Machine-learning estimates, not calculations

According to ML-estimated HSE06, a complex of As at an O site and W substituting for Hf in HfO2 (Pca21) (remark: shallow levels aren't counted) has a transition level above valence band (+3/+1) of 1.9 eV.